# Predictions of a model fitted to DFT (not first-principles results)

Task: estimate the ML-r2SCAN+rVV10 result for ZrTeS in bilayer form (remark: this method failed a lab check).
Answer: work of separation 0.283 J/m²

Q: What does ML-r2SCAN+rVV10 give for bilayer CoS2Br2 (remark: this method failed a lab check)?
A: The work of separation is 0.239 J/m².

Q: What does ML-r2SCAN+rVV10 give for SiS in bilayer form (remark: this method failed a lab check)?
A: The work of separation is 0.282 J/m².

Q: What does ML-r2SCAN+rVV10 give for bilayer BiSe2O5(OH) (remark: this method failed a lab check)?
A: The work of separation is 0.300 J/m².

Q: What does ML-r2SCAN+rVV10 give for bilayer WSSe (remark: this method failed a lab check)?
A: The work of separation is 0.353 J/m².

Q: What does ML-r2SCAN+rVV10 give for ReSeS in bilayer form (remark: this method failed a lab check)?
A: The work of separation is 0.333 J/m².

Task: estimate the ML-r2SCAN+rVV10 result for Pd2GaSe3 in bilayer form (remark: this method failed a lab check).
Answer: work of separation 0.471 J/m²

Q: What does ML-r2SCAN+rVV10 give for MgPTe3 in bilayer form (remark: this method failed a lab check)?
A: The work of separation is 0.247 J/m².

Task: estimate the ML-r2SCAN+rVV10 result for Nb4Co2NiSe12 in bilayer form (remark: this method failed a lab check).
Answer: work of separation 0.348 J/m²

Task: estimate the ML-r2SCAN+rVV10 result for bilayer Ta2CS2 (remark: this method failed a lab check).
Answer: work of separation 0.385 J/m²

Q: What does ML-r2SCAN+rVV10 give for IrS2 in bilayer form (remark: this method failed a lab check)?
A: The work of separation is 0.558 J/m².

Q: What does ML-r2SCAN+rVV10 give for Y3Se4 in bilayer form (remark: this method failed a lab check)?
A: The work of separation is 0.287 J/m².

Task: estimate the ML-r2SCAN+rVV10 result for MnBr2 in bilayer form (remark: this method failed a lab check).
Answer: work of separation 0.195 J/m²

Task: estimate the ML-r2SCAN+rVV10 result for NaW2O2Br6 in bilayer form (remark: this method failed a lab check).
Answer: work of separation 0.242 J/m²

Task: estimate the ML-r2SCAN+rVV10 result for WS2 in bilayer form (remark: this method failed a lab check).
Answer: work of separation 0.344 J/m²

Task: estimate the ML-r2SCAN+rVV10 result for V2CoSe4 in bilayer form (remark: this method failed a lab check).
Answer: work of separation 0.366 J/m²